Predictions of a model fitted to DFT for known or invented materials (not first-principles results)

ML-RPBE gives hexagonal intermetallic TbLu(10-11) surface [P-6m2] an adsorption energy of Cl by RPBE of -2.99 eV.
an ML model of the study of adsorption in HSE06 (starting from r²SCAN's structures) predicts that the (310) facet of orthorhombic aluminum gallium nitride (AlGa₂N₃) [Cmc2₁] has an adsorption energy of H by HSE06 of -0.60 eV.
ML-RPBE gives the (0001) facet of hexagonal erbium rhodium silicide (ErRh₃Si₂) [P6/mmm] an adsorption energy of H by RPBE of -0.52 eV.
an ML model of the study of adsorption in HSE06 (starting from r²SCAN's structures) predicts that the (130) facet of orthorhombic zirconium zinc nitride (Zr₂ZnN) [Cmcm] has an adsorption energy of H by HSE06 of -0.92 eV.
ML-r2SCAN predicts that the (10-11) surface of Y2Ti2Co15 [R-3m] has an adsorption energy of F by r2SCAN of -2.26 eV.
an ML model of the study of adsorption in HSE06+D4 (starting from r²SCAN's structures) gives the (10-12) surface of Ni2Ga2Ge [P3m1] an adsorption energy of COOH by HSE06+D4 of -1.01 eV.
ML-RPBE predicts that the (010) surface of CsSmCdSe3 [Cmcm] has an adsorption energy of S by RPBE of 0.90 eV.
an ML model of the study of adsorption in HSE06+D4 (starting from r²SCAN+rVV10's structures) gives the (210) surface of Rb2PbCeSe4 [P2/m] an adsorption energy of CO by HSE06+D4 of -0.49 eV.
ML-RPBE predicts that the (112) facet of tetragonal cerium gold manganese silicide (CeAuMnSi₂) [P4/nmm] has an adsorption energy of N by RPBE of -0.81 eV.
an ML model of the study of adsorption in HSE06 (starting from r²SCAN's structures) gives the (111) facet of cubic magnesium tantalum phosphide (Mg₃Ta₂₀P₆) [Fm-3m] an adsorption energy of O by HSE06 of -2.80 eV.
ML-RPBE predicts that cubic nickel germanide(100) surface [P2₁3] has an adsorption energy of OH by RPBE of 0.26 eV.
ML-RPBE gives the (114) facet of orthorhombic yttrium platinum silicide (Y₃Pt₄Si₄) [Immm] an adsorption energy of CO by RPBE of -0.92 eV.